# Properties predicted by machine learning for known or invented materials (not calculations)

ML molybdenum disulfide on a molybdenum(111) electrode by ML-r2SCAN+rVV10 with HSE06 band edges (remark: this method failed a lab check) -> electron barrier 0.72 eV
ML α-In2Se3 (tetrahedral indium down) on an yttrium(10-10) electrode by ML-r2SCAN+rVV10 with HSE06 band edges (remark: this method failed a lab check) -> electron barrier 0.38 eV
ML hafnium diselenide on a gallium(010) electrode by ML-r2SCAN+rVV10 with HSE06 band edges (remark: this method failed a lab check) -> electron barrier 0.22 eV
ML bismuth oxyiodide on an iridium oxide (110) electrode by ML-r2SCAN+rVV10 with HSE06 band edges (remark: this method failed a lab check) -> electron barrier 0.02 eV
ML bismuth oxybromide on a tin(100) electrode by ML-r2SCAN+rVV10 with HSE06 band edges (remark: this method failed a lab check) -> electron barrier -0.33 eV
ML phosphorene on a cobalt disilicide (111) electrode by ML-r2SCAN+rVV10 with HSE06 band edges (remark: this method failed a lab check) -> electron barrier 0.56 eV
ML platinum ditelluride on a vanadium ditelluride electrode by ML-r2SCAN+rVV10 with HSE06 band edges (remark: this method failed a lab check) -> electron barrier 0.75 eV
ML zirconium diselenide on a hafnium ditelluride electrode by ML-r2SCAN+rVV10 with HSE06 band edges (remark: this method failed a lab check) -> electron barrier 0.23 eV
ML zirconium trisulfide on a rhodium ditelluride electrode by ML-r2SCAN+rVV10 with HSE06 band edges (remark: this method failed a lab check) -> electron barrier 0.48 eV
ML indium monoselenide on a tungsten(110) electrode by ML-r2SCAN+rVV10 with HSE06 band edges (remark: this method failed a lab check) -> electron barrier 1.05 eV
ML tin selenide on a vanadium disulfide electrode by ML-r2SCAN+rVV10 with HSE06 band edges (remark: this method failed a lab check) -> electron barrier 1.51 eV
ML palladium diselenide on an aluminum(111) electrode by ML-r2SCAN+rVV10 with HSE06 band edges (remark: this method failed a lab check) -> electron barrier 0.93 eV
ML bismuth oxychloride on an AuIn2(111) electrode by ML-r2SCAN+rVV10 with HSE06 band edges (remark: this method failed a lab check) -> electron barrier -0.29 eV
ML zirconium disulfide on a magnesium(0001) electrode by ML-r2SCAN+rVV10 with HSE06 band edges (remark: this method failed a lab check) -> electron barrier 0.34 eV
ML MoSi2N4 on a Td-WTe2 electrode by ML-r2SCAN+rVV10 with HSE06 band edges (remark: this method failed a lab check) -> electron barrier 0.95 eV
ML tin diselenide on a cobalt(0001) electrode by ML-r2SCAN+rVV10 with HSE06 band edges (remark: this method failed a lab check) -> electron barrier 0.12 eV
ML germanium selenide on a titanium ditelluride electrode by ML-r2SCAN+rVV10 with HSE06 band edges (remark: this method failed a lab check) -> electron barrier 1.62 eV
monolayer GaSe on 1T-TaS2 by ML-r2SCAN+rVV10 with HSE06 band edges (remark: this method failed a lab check) -> electron barrier 1.79 eV
ML WSSe (Se side down) on a graphite electrode by ML-r2SCAN+rVV10 with HSE06 band edges (remark: this method failed a lab check) -> electron barrier 1.21 eV
ML indium monoselenide on an antimony(01-12) electrode by ML-r2SCAN+rVV10 with HSE06 band edges (remark: this method failed a lab check) -> electron barrier 0.28 eV
ML titanium trisulfide on a hafnium(0001) electrode by ML-r2SCAN+rVV10 with HSE06 band edges (remark: this method failed a lab check) -> electron barrier -0.02 eV
ML gallium selenide on an arsenic(01-12) electrode by ML-r2SCAN+rVV10 with HSE06 band edges (remark: this method failed a lab check) -> electron barrier 1.06 eV
monolayer PtTe2 on Ru(11-20) by ML-r2SCAN+rVV10 with HSE06 band edges (remark: this method failed a lab check) -> electron barrier 1.21 eV
ML bismuth telluride on a palladium(110) electrode by ML-r2SCAN+rVV10 with HSE06 band edges (remark: this method failed a lab check) -> electron barrier -0.34 eV